Learned estimates of DFT results for known or invented materials (not first-principles results)

ML-HSE06 run on Pt2MgIrO6 (C2/m, monoclinic) finished: magnetization M = 0.001 μB/atom
ML-r2SCAN run on ScNi2Zn4 (I4/mmm) finished: minimum plasma energy ħω_p = 3.72 eV
ML-r2SCAN+rVV10 shifted to the HSE06 gap run on Rb6Fe3Si7Sn (P-1) finished: optical birefringence (λ → ∞) = 0.43
ML-r2SCAN+rVV10 run on PuAgTeMo2Se2O16 (C2/m, monoclinic) finished: stiffness matrix element C44 = 20.2 GPa
ML-r2SCAN+rVV10 run on orthorhombic Mo2C (010) grown on hexagonal NbN (10-10), coincidence cell 3 finished: minimum atom–atom distance between film and substrate = 2.00 Å
ML-r2SCAN+rVV10 with HSE06 band edges run on antifluorite Mg2Si (111) deposited on tetragonal NaMgAs (001) finished: conduction band lineup (film measured from the substrate) = -0.17 eV
ML-HSE06 run on Ca3Cu3Sb4 (I-43d, cubic), Mg(Ca) defect (remark: further charges may be stable) finished: trap depth Ec − Et (0/-) = 0.07 eV
ML-r2SCAN+U run on Zr6O11 (P-1, triclinic), V(Zr)^0 defect, Zr-rich finished: ΔM_tot = -0.02 Bohr magnetons